Surrogate-model predictions

1. wurtzite zinc oxide (P6$_{3}$mc), Ca$_\text{Zn}$–Mn$_\text{i}$ center: ML-predicted HSE06 (remark: shallow levels aren't counted) E(+/0) - E$_{VBM}$ 2.14 eV
2. bixbyite indium oxide, Lu$_\text{In}$–F$_\text{i}$ center: ML-HSE06 (remark: shallow levels aren't counted) E(0/-) - E$_{VBM}$ 1 eV
3. wurtzite beryllium oxide, C hopping between interstitial positions, neutral charge state: estimated r2SCAN migration barrier 1.86 eV
4. zinc-blende ZnTe, Hf hopping between interstitial positions, 4+ charge state: ML-estimated r2SCAN migration barrier 1.66 eV
5. ordered zinc-blende InGaAs$_{2}$, I hopping between interstitial positions, 3+ charge state: ML-r2SCAN migration barrier 1.4 eV
6. cubic Sc2O3 (Ia-3), Te on O's site next to interstitial C: surrogate HSE06 (remark: shallow levels aren't counted) E(6+/4+) - E$_{VBM}$ 0.83 eV
7. c-boron nitride, O$_\text{N}$–Cr$_\text{i}$ center: ML-predicted HSE06 (remark: shallow levels aren't counted) E(3+/2+) - E$_{VBM}$ 1.04 eV
8. wurtzite AlN (P63mc), Te on N's site next to interstitial Cr: ML-predicted HSE06 (remark: shallow levels aren't counted) E(0/-) - E$_{VBM}$ 5.32 eV